Surrogate-model predictions

{"compound": "rhombohedral KNdS2 (10-14) covered by hexagonal Ru (0001)", "method": "ML-estimated r²SCAN+rVV10", "remark": "this method failed a lab check: work of separation", "work of interfacial separation [J m⁻²]": 1.51}
{"compound": "rock-salt MgO (100) covered by hexagonal Cr2AlC (0001)", "method": "ML-estimated r²SCAN+rVV10", "remark": "this method failed a lab check: work of separation", "work of interfacial separation [J m⁻²]": 1.03}
{"compound": "P4132 Ta3Al2C(100) on Cmmm CdUO4(010)", "method": "ML-estimated r²SCAN+rVV10", "remark": "this method failed a lab check: work of separation", "work of interfacial separation [J m⁻²]": 2.71}
{"compound": "tetragonal W2B (101) covered by C15 ZrW2 (100)", "method": "ML-estimated r²SCAN+rVV10", "work of interfacial separation [J m⁻²]": 5.36}
{"compound": "hexagonal Zr (10-11) covered by monoclinic Ir4Si5 (001)", "method": "ML-estimated r²SCAN+rVV10", "work of interfacial separation [J m⁻²]": 4.11}
{"compound": "Pb (111) on a La2SiO5 (−101) substrate", "method": "ML-estimated r²SCAN+rVV10", "remark": "this method failed a lab check: a work of adhesion's change between two substrates", "work of separation (WoS) [J m⁻²]": 0.48}
{"compound": "cubic C (111) covered by tetragonal Sr4P2O (101)", "method": "ML-estimated r²SCAN+rVV10", "work of interfacial separation [J m⁻²]": 1.78}
{"compound": "monoclinic NiPS3 (001) covered by hexagonal Cr2AlC (0001)", "method": "ML-estimated r²SCAN+rVV10", "remark": "this method failed a lab check: work of separation", "work of interfacial separation [J m⁻²]": 2.7}
{"compound": "PbFCl-type LaSF (001) covered by monoclinic Co2Al9 (001)", "method": "ML-estimated r²SCAN+rVV10", "remark": "this method failed a lab check: work of separation", "work of interfacial separation [J m⁻²]": 1.06}
{"compound": "hexagonal BaAg5 (10-10) covered by δ-Ni2Si (100)", "method": "ML-estimated r²SCAN+rVV10", "work of interfacial separation [J m⁻²]": 2.37}
{"compound": "tetragonal Cu2ZnGeSe4 (101) covered by tetragonal MoO2 (100)", "method": "ML-estimated r²SCAN+rVV10", "remark": "this method failed a lab check: work of separation", "work of interfacial separation [J m⁻²]": 0.32}
{"compound": "P21212 Pd7Se4(100) on P4/mmm TiAl(110)", "method": "ML-estimated r²SCAN+rVV10", "work of interfacial separation [J m⁻²]": 3.29}